lithium titanium sulfide (Li$_{8}$TiS$_{6}$) (Cmm2) / ML-HSE06 / estimated band gap 3.30 eV
potassium vanadium molybdenum oxide (K$_{3}$V$_{2}$MoO$_{8}$) (P$\bar{3}$m1) / ML-HSE06 / estimated band gap 2.20 eV
RbGd2CuTe4 (Cmcm) / ML-HSE06 / estimated band gap 1.19 eV
neodymium thorium telluride (Nd$_{2}$ThTe$_{5}$) (Pnma) / ML-HSE06 (remark: 4f levels left out) / estimated band gap 0.98 eV